triclinic Fe2ZrIr3B3 (space group P1) by ML-DFT-r2SCAN => B0 258 GPa
orthorhombic Cd(NH3)2Br2 (space group Cmm2) by ML-DFT-HSE06 => estimated E_gap 4.30 eV
monoclinic Ti4V2Ga3 (space group C2/m), (0 2 1) facet by ML-DFT-r2SCAN => workfunction 3.94 eV
GaAs(110)/TaRh3 interface by ML-DFT-r2SCAN => interfacial energy γ 0.75 J/m2